These notes report only estimates from a machine-learned model of what the named methods would give, not calculations or measurements. Some random noise has been added.

The surrogate r2SCAN+rVV10 result for the work of separation of the NiAl(110)/anti-CdI2-type Ta2C(01-11) stack with 11.5 atoms of N per square nanometre between the layers (remark: this method has passed no lab check, and failed one on pairs that react) is 2.1 J/m2.
Method: surrogate r2SCAN; property: interface segregation energy; structure: the Sc_i defect at the plane of contact between HfIr3 and Si(001) (remark: an idealized interface); value: -3.3 eV.
With the surrogate r2SCAN+rVV10 functional, the relaxed separation energy per unit area for Cu(001) on calcite-type MgCO3(10-14) with S at a coverage of 1/2 ML trapped beneath the film (remark: this method failed a lab check: a work of adhesion's change between two substrates) works out to about 0.5 J/m2.
If you need the neutral binding energy (referenced to the two isolated neutral defects, positive if pairing is favoured) for the 1NN complex of the Pt_La substitutional defect with Li substituting for Al in LaAlO3 (R-3c), surrogate HSE06 gives 0.2 eV.
Turning to Ge substituting for Si at the boundary between Si(001) and a film of ScPt3 (remark: an idealized interface), the surrogate r2SCAN minimum segregation energy (interface minus semiconductor interior, at the most favourable site) amounts to about 0.24 eV.
[surrogate r2SCAN] The relaxed work of separation (cost per unit area of detaching the film, with the impurity on the more favourable face) for a layer of Sn(100) on a substrate of Hf-ended SrHfO3(101) (orthorhombic perovskite structure) with S impurities at 3.0e14 cm⁻² sandwiched between them (remark: not checked against measurements) is 0.5 J/m².
We consider the Sb-on-O substitution directly beside one Se atom in place of a host O atom in β-Ga2O3, for which the surrogate HSE06 complex binding energy (sum of the two neutral formation energies minus that of the neutral pair) is -0.5 eV.
At the surrogate r2SCAN level, the relaxed interfacial work of separation for Zn(0001) deposited over 9.8 F atoms per square nanometre on C-ended tungsten carbide-type WC(0001) (remark: not checked against measurements) is 2.8 J/m².
Surrogate HSE06 predicts the pair binding strength (energy by which the neutral pair lies below its separate neutral constituents) for one N atom in an interstitial position with the Ca-on-Ge substitution as its nearest neighbour in Ge (Fd-3m) to be 1.9 eV.
Turning to an interstitial Ta atom in the interfacial region of Cr/SiGe(110) (remark: an idealized interface), the surrogate r2SCAN minimum segregation energy (interface minus semiconductor interior, at the most favourable site) amounts to -2.68 eV.
